Note: every value here is a machine-learned estimate of the named method's result; none was calculated or measured. Some random noise has been added.

For the Cu-Hf pair (Cu_i–Hf_i) in diamond cubic Si (Fd-3m, No. 227), the binding energy (positive if they attract) (between neutral defects) expected from ML-DFT-HSE06 is about 0.7 eV.
For a system consisting of Mo(110)/Sr-terminated SrZrO₃(101) (orthorhombic perovskite type) with 1.3e15 carbon atoms per square centimetre between film and substrate (remark: this method failed a lab check: a work of adhesion's change between two substrates), the ML-r2SCAN+rVV10 relaxed film-substrate work of separation is about 1.08 J/m2.
Result for one fluorine atom in an interstitial position bound to a cluster of three Te substituted next to a vacancy in diamond-cubic Ge, ML-DFT-HSE06 level, interstitial detachment energy (cost of moving the added interstitial far from the cluster, all species neutral): about 1.35 eV.
Evaluating the incremental interstitial binding energy for the dopant-decorated vacancy ZnV in diamond-cubic Ge (Fd-3m, No. 227) with an interstitial hydrogen atom attached (remark: all defects neutral) with ML-DFT-HSE06 gives 2.23 eV.
